These notes report only estimates from a machine-learned model of what the named methods would give, not calculations or measurements. Some random noise has been added.

Here the E_bind for neutral pair from neutral constituents (positive means attraction) for interstitial Mn next to interstitial Na in bixbyite In2O3 (Ia-3) is given by ML-HSE06 as about 0.4 eV.
Note that the ML-HSE06 association energy for neutral pair from neutral constituents (positive if bound) for Cl on O's site next to interstitial O in tetragonal SrTiO3 (I4/mcm) is 1.9 eV.
Applied to an overlayer of Nb(110) on Ta<sub>2</sub>C(0001) with a sheet density of 9.0e14 H atoms per cm² at the buried interface (remark: not checked against measurements), ML-r²SCAN gives the relaxed work of separation (impurity left on the energetically preferred surface) as 3.9 J/m².
The value we adopt for the ML-HSE06 E$_{bind}$ for neutral defects (> 0 is attractive) of the (Y$_{Ge}$–Zr$_{i}$) defect complex in α-germanium is about 2.0 eV.
[ML-HSE06] The Eb (neutral defects, isolated defects minus complex) for vanadium on Si's site next to interstitial N in Si2N2O (Cmc21) is 4.7 eV.
For interstitial H at the interface of Si(111) with an overlayer of ScSi (remark: an idealized interface), ML-r²SCAN gives the bulk-to-interface segregation energy as -1.0 eV.
ML-r²SCAN | the Sb(0001)/Sr<sub>2</sub>TiO<sub>4</sub>(001) stack with O at 1.43 monolayer coverage between the layers (remark: not checked against measurements) | interfacial work of separation (both surfaces relaxed, impurity retained by the one that binds it more strongly) | about 0.1 J/m²
The ML-HSE06 result for the binding energy (positive if they attract) (between neutral defects) of La incorporated on the Ge sublattice neighboring Pt incorporated on the Ge sublattice (La<sub>Ge</sub>–Pt<sub>Ge</sub>) in zinc-blende Si<sub>0.5</sub>Ge<sub>0.5</sub> (#216, an ordered alloy) is 1.2 eV.
The predicted binding energy (positive if they attract) (between neutral defects) for the O self-interstitial neighboring vanadium replacing Ge in quartz-type germanium dioxide, using ML-HSE06, is 3.09 eV.
Next is Sn(100) deposited over a sheet density of 9.9e14 H atoms per cm² on YF<sub>3</sub>(010) (remark: not checked against measurements), where ML-r²SCAN puts the interfacial work of separation (both surfaces relaxed, impurity retained by the one that binds it more strongly) at about 0.0 J/m².
Evaluating the binding energy (positive if they attract) (between neutral defects) for the (C_O + Y_Ge) complex in rutile germania (P4_2/mnm) with ML-HSE06 gives 0.80 eV.
When Sn at a site normally held by Si at the interface between K (bcc) and Si(100) (remark: an idealized interface) is treated with ML-r²SCAN, the bulk-to-interface segregation energy is -1.3 eV.
We consider a defect pair in single-layer MoS<sub>2</sub> with the Se-on-S substitution next to one Au atom in place of a host Mo atom, for which the ML-HSE06 neutral-state binding energy is 0.3 eV.
